Surrogate-model predictions

A Re dopant on a Si site neighboring a Mg dopant on a Si site in β-Si3N4 (P63/m, No. 176) was studied in ML-predicted HSE (remark: shallow levels aren't counted), where its transition level below conduction band (-2/-3) equals 0.52 eV.

Within ML-estimated HSE, H in an interstitial position neighboring a Mo dopant on an In site in bixbyite In2O3 (Ia-3, No. 206) (remark: shallow levels aren't counted) is found to have a transition level below conduction band (+3/+2) of 0.62 eV.

Mn in an interstitial position neighboring Cl in an interstitial position in β-Ga2O3 was studied in estimated HSE (remark: shallow levels aren't counted), where its transition level below conduction band (+4/+3) equals 3.17 eV.

B on Si's site next to Y on Si's site in α-quartz SiO2 (P3221) was studied in estimated HSE (remark: shallow levels aren't counted), where its transition level below conduction band (-1/-2) equals 3.81 eV.

A Si dopant on a Ga site neighboring an O dopant on a Sb site in GaSb was studied in ML-predicted HSE (remark: shallow levels aren't counted), where its transition level below conduction band (0/-2) equals 0.06 eV.

Within ML-HSE, Mn in an interstitial position neighboring a P dopant on an O site in Si2N2O (Cmc21, No. 36) (remark: shallow levels aren't counted) is found to have a transition level below conduction band (0/-1) of 1.59 eV.

Al on Si's site next to Sn on Hf's site in HfSiO4 (I41/amd) was studied in estimated HSE (remark: shallow levels aren't counted), where its transition level below conduction band (+1/0) equals 7.05 eV.

Within ML-predicted HSE, Sn on La's site next to Zn on La's site in hexagonal La2O3 (P-3m1) (remark: shallow levels aren't counted) is found to have a transition level below conduction band (+1/0) of 4.47 eV.

Be in an interstitial position neighboring a La dopant on a Ga site in GaN was studied in surrogate HSE (remark: shallow levels aren't counted), where its transition level below conduction band (+1/0) equals 0.01 eV.

Within ML-predicted HSE, Se on N's site next to interstitial Cl in h-BN (P63/mmc) (remark: shallow levels aren't counted) is found to have a transition level below conduction band (+2/+1) of 3.59 eV.

Bi on Si's site next to interstitial K in diamond cubic Si (Fd-3m) was studied in surrogate HSE (remark: shallow levels aren't counted), where its transition level below conduction band (+2/0) equals 0.23 eV.

Within ML-predicted HSE, a Ti dopant on an Al site neighboring a Se dopant on an O site in alpha-Al2O3 (remark: shallow levels aren't counted) is found to have a transition level below conduction band (+2/+1) of 6.85 eV.